Estimates for ideal, clean interfaces

AlInP$_2$(100) (P$\bar{4}$m2) [zincblende (110)] on a NdGaO$_3$(001) (Pnma) substrate / ML-estimated r2SCAN+rVV10 / work of separation 1.93 J/m²
FePt(001) (P4/mmm) on a PdTe$_2$(0001) (P$\bar{3}$m1) substrate / ML-estimated r2SCAN+rVV10 / work of separation 2.3 J/m²
Te$_2$O$_5$(001) (P2$_1$) on a Mg$_2$SiO$_4$(010) (Pnma) substrate / ML-estimated r2SCAN+rVV10 / work of separation 1 J/m²
V$_3$Sn(100) (Pm$\bar{3}$n) on a HfO$_2$(110) (Pca2$_1$) substrate / ML-estimated r2SCAN+rVV10 (remark: this method failed a lab check: work of separation) / work of separation 2.63 J/m²
Nb$_3$Ge(111) (Pm$\bar{3}$n) on a CoSn$_2$(100) (I4/mcm) substrate / ML-estimated r2SCAN+rVV10 / work of separation 2.97 J/m²
SrAg$_5$(0001) (P6/mmm) on an Al(110) (Fm$\bar{3}$m) substrate / ML-estimated r2SCAN+rVV10 / work of separation 1.89 J/m²
Zr(0001) on Ta-ended Ta2N(10−11) (ε-Fe2N structure) / ML-estimated r2SCAN+rVV10 (remark: this method has passed no lab check, and failed one on pairs that react) / work of separation 4.48 J/m²
HfMo$_2$(110) (Fd$\bar{3}$m) on a Na$_2$O(110) (Fm$\bar{3}$m) substrate / ML-estimated r2SCAN+rVV10 (remark: this method failed a lab check: work of separation) / work of separation 2.28 J/m²